Surrogate-model predictions

Ru5Si3(110) [Pbam] with a Mg(10-10) [P6_3/mmc] overlayer by estimated r2SCAN+rVV10 → work of separation per unit area 3 J m-2